# Estimates from a network trained on simulations for real and hypothetical materials

La4Zn (I4/mmm); ML-DFT (r2SCAN); bulk over shear modulus: 1.5